tetragonal SiTiON2 (I4mm) by ML-r²SCAN -> static dielectric constant 18